junction between Si0.5Ge0.375Sn0.125 and Ge0.96875Sn0.03125, strained to Ge (001)
functional: ML-HSE06 + SOC
remark: this method failed a lab check
electron barrier from the first layer into the second: 0.1 eV

NaLi3Cu2Ge2 (space group No. 160)
functional: ML-r²SCAN
shear modulus: 32 GPa